Estimates, from a fitted model

For each compound: ML-estimated volume per atom [Å³ per atom]; ML-estimated bulk modulus B [GPa]; ML-estimated thermal conductivity κ [W/(m K)]; ML-estimated formation enthalpy [eV/atom]; ML-estimated melting temperature [K]
Cs2BaP2O (P21/c, #14), 32.0 22.5 0.73 -1.25 1100
V1.13Se0.77Te1.23 (P-3m1, #164), 22.5 40.0 3.1 -0.57 1200
In7H10B2Si12N3, 17.15 35.4 3.4 -0.08 770
Rb2OP2Se9, 28.8 13.8 0.63 -0.60 650
Al3Co8P7Pt16, 13.58 213 5.7 -0.52 1400
ReBr4, 29.3 13.4 1.3 -0.47 580
NaCa7Si3O12F3, 12.88 99 2.1 -3.48 2000
CsAg5O3, 20.0 41.2 0.8 -0.42 960